These calculated values have been blurred a little, so none is exact.

The entry for sulfur at the oxygen position paired with sulfur at the oxygen position in β-gallium oxide records the approximate hybrid DFT (HSE06) metastable transition level below conduction band (+2/+1) as about 1.20 eV.
Entry for migration of the Be_Mg–V_Mg pair in rock-salt magnesium oxide (q=-2): approximate hybrid DFT (HSE06) migration barrier (in all three dimensions) = about 2.20 eV.
The approximate DFT (r2SCAN) data give the migration barrier (in all three dimensions) for phosphorus interstitial migration in wurtzite zinc oxide (q=+5) (remark: r2SCAN's barrier changed by +0.45 eV from the smaller supercell to the larger, so it may not be converged in the cell's size; In r2SCAN another form that isn't compact lies up to 0.2 eV below the one that the barrier counts from) as 3.07 eV.
Result for B migration by the interstitial mechanism in Si2N2O (Cmc21, orthorhombic, charge -1), approximate hybrid DFT (HSE06) level, migration barrier (within the (0 0 1) plane): 3.56 eV.
For a system consisting of nitrogen at the oxygen position paired with aluminum at the zirconium position in m-zirconia, the approximate DFT (r2SCAN) metastable transition level above valence band (+2/+1) is about 1.8 eV.
[approximate r²SCAN+rVV10 with HSE06 band edges] The conduction offset (film less substrate) for a Si₂N₂O(110)/Ca₃BiN(110) junction is about 1.99 eV.
The transition level above valence band (0/-2) that approximate PBE0 assigns to a hydrogen interstitial paired with yttrium at the hafnium position in ferroelectric orthorhombic hafnium oxide is 4.1 eV.
The binding energy (positive if they attract) (Fermi level at mid-gap) for a germanium vacancy paired with fluorine at the oxygen position in α-quartz germanium dioxide (P3₁21) (remark: F_O–v_Ge(+1) can rearrange into a lower defect; F_O–v_Ge can rearrange into a lower defect; v_Ge can rearrange into a lower defect), according to approximate hybrid DFT (HSE06), is 2.32 eV.
The binding energy (positive if they attract) (between neutral defects) for Mg on Al's site next to Mg on Al's site in rhombohedral LaAlO3 (R-3c) (remark: the host may rearrange around Mg_Al–Mg_Al(0)), according to approximate hybrid DFT (HSE06), is -0.04 eV.
Evaluating the binding energy (positive if they attract) (between neutral defects) for a hydrogen interstitial paired with tin at the indium position in zinc-blende indium phosphide (F4̄3m) with approximate hybrid DFT (HSE06) gives about 1.22 eV.
The predicted transition level below conduction band (+2/+1) for an indium substitutional paired with a gold substitutional in diamond cubic silicon (Fd3̄m) (remark: at or just beyond a band edge in HSE06), using approximate hybrid DFT (HSE06), is about 1.17 eV.
